Calculated results with some random noise added

Formula & Case & Theory & Remark & Result \\
\hline
crystalline InGaZnO4, with Ga and Zn ordered in rows & empty Ga lattice site in the first coordination shell of interstitial H & approximate HSE06 & v_Ga can rearrange into a lower defect & binding energy (positive if they attract) (v_Ga(-3) + H_i(+1) → v_Ga–H_i(-2)) 2.84 eV \\
polar orthorhombic HfO2 & Al on the Hf sublattice directly beside N on the O sublattice & approximate HSE06 & Al_Hf–N_O(+4) has rearranged away from the named sites; the host may rearrange around Al_Hf(+1); the host may rearrange around N_O(+7); N_O(+7) may not be converged & Fermi-level-dependent binding energy at the host's own trapped hole's level 2.09 eV \\
hexagonal GaN & first-neighbour pair formed by the Be_i defect and one Al atom in place of a host Ga atom & approximate HSE06 & - & binding energy for Al_Ga(0) + Be_i(+2) → Al_Ga–Be_i(+2) -0.12 eV \\
alpha-Ge & nearest-neighbor pair of substitutional phosphorus on the germanium sublattice and a nitrogen atom occupying a germanium site & approximate HSE06 & - & binding energy with the Fermi level at the conduction band's bottom 1.16 eV \\